Machine-learning estimates, not calculations

| Formula | Theory | Remark | Result |
|---|---|---|---|
| rhombohedral TlErS$_2$(0001) deposited on orthorhombic P(010) | ML-estimated r²SCAN+rVV10 | - | work of interfacial separation 0.21 J/m² |
| hexagonal NbSi$_2$(0001) deposited on bcc Nb(100) | ML-estimated r²SCAN+rVV10 | - | work of interfacial separation 4.19 J/m² |
| rhombohedral Ni$_3$Se$_2$(10-11) deposited on orthorhombic AlTaO$_4$(010) | ML-estimated r²SCAN+rVV10 | this method failed a lab check: work of separation | work of interfacial separation 0.49 J/m² |
| cubic LuS(100) deposited on orthorhombic Pd$_7$Se$_4$(100) | ML-estimated r²SCAN+rVV10 | - | work of interfacial separation 2.61 J/m² |
| bcc V(100) deposited on tetragonal NaMgAs(001) | ML-estimated r²SCAN+rVV10 | this method failed a lab check: work of separation | work of interfacial separation 0.79 J/m² |
| tetragonal CaHI(001) deposited on cubic SiC$_2$N$_4$(100) | ML-estimated r²SCAN+rVV10 | - | work of interfacial separation 0.38 J/m² |
| hexagonal Hf(10-11) deposited on tetragonal Ba$_4$As$_2$O(110) | ML-estimated r²SCAN+rVV10 | this method failed a lab check: work of separation | work of interfacial separation 1.15 J/m² |
| perovskite Ti$_3$AlC(100) deposited on cubic KBr(100) | ML-estimated r²SCAN+rVV10 | this method failed a lab check: work of separation | work of interfacial separation 0.45 J/m² |
| P-3m1 CaMg2As2(0001) on F-43m ZnS(111)A | ML-estimated r²SCAN+rVV10 | - | work of interfacial separation 0.72 J/m² |
| P63/mmc Hf(0001) on P4/nmm LaOF(001) | ML-estimated r²SCAN+rVV10 | this method failed a lab check: work of separation | work of interfacial separation 1.61 J/m² |
| Im-3m W(110) on P63/mmc ZrNi3(10-11) | ML-estimated r²SCAN+rVV10 | - | work of interfacial separation 5.18 J/m² |
| trigonal Ni$_2$In$_3$(01-11) deposited on α-Pt$_2$Si(101) | ML-estimated r²SCAN+rVV10 | - | work of interfacial separation 2.19 J/m² |
| pyrochlore Bi$_2$Ru$_2$O$_7$(111) deposited on rhombohedral RbTbS$_2$(0001) | ML-estimated r²SCAN+rVV10 | this method failed a lab check: work of separation | work of interfacial separation 0.32 J/m² |
| cubic CoSi(111) deposited on hexagonal AlB$_2$(0001) | ML-estimated r²SCAN+rVV10 | - | work of interfacial separation 4.27 J/m² |
| bcc V(110) deposited on orthorhombic Ti$_6$Ge$_5$(010) | ML-estimated r²SCAN+rVV10 | - | work of interfacial separation 4.29 J/m² |
| cubic CoGa(111) deposited on hexagonal In$_2$Se$_3$(10-10) | ML-estimated r²SCAN+rVV10 | this method failed a lab check: work of separation | work of interfacial separation 1.98 J/m² |
| P63/mmc VP(10-10) on Fm-3m YP(100) | ML-estimated r²SCAN+rVV10 | - | work of interfacial separation 0.9 J/m² |
| Ni(001)/Ta$_2$B(101) interface | ML-estimated r²SCAN+rVV10 | this method has passed no lab check, and failed one on pairs that react | work of separation (WoS) 4.96 J/m² |
| monoclinic SrNb$_2$O$_6$(101) deposited on hexagonal WSe$_2$(0001) | ML-estimated r²SCAN+rVV10 | - | work of interfacial separation 0.28 J/m² |
| tetragonal MoO$_2$(100) deposited on cubic CoSi$_2$(110) | ML-estimated r²SCAN+rVV10 | - | work of interfacial separation 1.9 J/m² |
| hexagonal Dy(0001) deposited on tetragonal TiAl$_3$(101) | ML-estimated r²SCAN+rVV10 | - | work of interfacial separation 2.86 J/m² |
| P-6m2 ZrTe(10-10) on P4/nmm LaCuOS(001) | ML-estimated r²SCAN+rVV10 | this method failed a lab check: work of separation | work of interfacial separation 1.14 J/m² |
| orthorhombic InS(010) deposited on cubic CdTe(110) | ML-estimated r²SCAN+rVV10 | - | work of interfacial separation 0.49 J/m² |
| P63/mmc MoSe2(0001) on R-3m Ba3V2O8(0001) | ML-estimated r²SCAN+rVV10 | - | work of interfacial separation 0.3 J/m² |
| Td-WTe$_2$(001) deposited on hexagonal Ta$_2$GaC(0001) | ML-estimated r²SCAN+rVV10 | - | work of interfacial separation 1.66 J/m² |
| TiO$_2$(110) (P4$_2$/mnm) deposited on cubic BaZrO$_3$(110) | ML-estimated r²SCAN+rVV10 | - | work of interfacial separation 1.05 J/m² |
| orthorhombic Na$_2$S$_5$(001) deposited on rhombohedral InF$_3$(10-14) | ML-estimated r²SCAN+rVV10 | - | work of interfacial separation 1.11 J/m² |
| Pbcm PbO(100) on P42/mnm TiO2(110) | ML-estimated r²SCAN+rVV10 | - | work of interfacial separation 0.39 J/m² |
| antifluorite Ir$_2$P(100) deposited on rhombohedral NaYS$_2$(0001) | ML-estimated r²SCAN+rVV10 | this method failed a lab check: work of separation | work of interfacial separation 0.54 J/m² |
| P42/mnm CrO2(110) on P63/mcm Y5Si3(10-10) | ML-estimated r²SCAN+rVV10 | - | work of interfacial separation 4.01 J/m² |
| Ce(111) on CaMoO4(112) (scheelite structure) | ML-estimated r²SCAN+rVV10 | this method failed a lab check: a work of adhesion's change between two substrates | work of separation (WoS) 2.05 J/m² |
| Pm-3m NbIr3(110) on I4/mmm TiGa3(112) | ML-estimated r²SCAN+rVV10 | - | work of interfacial separation 4.52 J/m² |